ML estimates for real and hypothetical materials:

monoclinic Ti4Cr8As3P9O48 [P21/c, No. 14]; ML-r²SCAN+U; mean electron mass 14.8 m_e
monoclinic SnSeTe [P21/c, No. 14]; ML-r²SCAN+rVV10, without spin-orbit coupling, over all directions; mean electron mass 0.53 m_e
orthorhombic LaGaWO6 [Pna21, No. 33]; ML-r2SCAN meta-GGA; mean electron mass 2.60 m_e
trigonal CaBIO6 [P-31c, No. 163]; ML-r2SCAN meta-GGA; mean electron mass 0.90 m_e
Zn4Te3Se [I41/amd]; ML-r2SCAN meta-GGA; mean electron mass 0.152 m_e
orthorhombic Cs6HBrClF3 [Cmc21, No. 36]; ML-r²SCAN+rVV10; mean electron mass 0.73 m_e
C16H14Ag2CuN6 [C2/c]; ML-r²SCAN+rVV10; mean electron mass 20.8 m_e
TlCr5S8 [C2/m]; ML-r2SCAN meta-GGA; mean electron mass 2.33 m_e
Na2BaMg(VO4)2 [P-3]; ML-r2SCAN meta-GGA; mean electron mass 6.9 m_e
AgVWO6 [Cmmm]; ML-r2SCAN meta-GGA; mean electron mass 1.33 m_e
orthorhombic K3SbS4 [Cmc21, No. 36]; ML-r²SCAN, without spin-orbit coupling, over all directions; mean electron mass 0.95 m_e
hexagonal Li2Bi2Al2S3Cl8 [P-62c, No. 190]; ML-r²SCAN+rVV10; mean electron mass 0.77 m_e
triclinic InCr(BF4)F2 [P1, No. 1]; ML-r²SCAN+U; mean electron mass 2.49 m_e
trigonal RaMg2Sb2 [P-3m1, No. 164]; ML-r²SCAN+rVV10; mean electron mass 0.35 m_e
orthorhombic CuBe2BS4 [Pmn21, No. 31]; ML-HSE06 with spin-orbit coupling where it matters, over all directions; mean electron mass 0.53 m_e
triclinic Sc10H10ZrN8Se6 [P-1, No. 2]; ML-r²SCAN+rVV10; mean electron mass 2.16 m_e
trigonal YPtSbO6 [P312, No. 149]; ML-r2SCAN meta-GGA; mean electron mass 2.44 m_e
C12H24HgLa2O6 [C2/m]; ML-r²SCAN+rVV10; mean electron mass 2.31 m_e
orthorhombic MnCO3 [Pnma, No. 62]; ML-r²SCAN+U; mean electron mass 1.73 m_e
orthorhombic SrIn2O4 [Cmcm, No. 63]; ML-r2SCAN meta-GGA; mean electron mass 0.271 m_e
rhombohedral K3AsO3S [R3c, No. 161]; ML-r2SCAN meta-GGA; mean electron mass 0.49 m_e
tetragonal ordered Gd3Ta0.25Nb0.75O7 [P-4m2, No. 115]; ML-r2SCAN meta-GGA; mean electron mass 2.75 m_e
monoclinic Cs6HBr2Cl3 [C2/m, No. 12]; ML-r²SCAN+rVV10; mean electron mass 0.73 m_e
triclinic Na3UCl7 [P1, No. 1]; ML-r²SCAN+U+rVV10; mean electron mass 29 m_e
Ca3Pu2Zn3N8 [Fmm2]; ML-r2SCAN meta-GGA; mean electron mass 4.0 m_e
triclinic Rb8AgAu3Br3Cl [P-1, No. 2]; ML-r²SCAN+rVV10; mean electron mass 0.64 m_e
RbNaCdCl4 [P21/m]; ML-r²SCAN+rVV10; mean electron mass 0.51 m_e
orthorhombic NaHO [Pnma, No. 62]; ML-r2SCAN meta-GGA; mean electron mass 0.48 m_e
triclinic Pb2VS2Br5 [P-1, No. 2]; ML-r2SCAN meta-GGA; mean electron mass 7.8 m_e
rhombohedral Cs3MgMn2Cl9 [R3m, No. 160]; ML-r²SCAN+U+rVV10; mean electron mass 8.3 m_e
monoclinic AgBTeS [Cc, No. 9], carriers: electrons; ML-HSE06 with spin-orbit coupling where it matters, over all directions; mean electron mass 0.38 m_e
Rb8Si3GePb4O16 [Cmc21]; ML-r2SCAN meta-GGA; mean electron mass 1.05 m_e